formula & functional & remark & W$_{sep}$ [J/m²] \\
\hline
GaAs(100) on a monoclinic Ga$_2$O$_3$(100) substrate & ML-r2SCAN+rVV10 & this method failed a lab check & 0.67 \\
MgO(100) on a SrCaSi(001) substrate & ML-r2SCAN+rVV10 & this method failed a lab check & 0.55 \\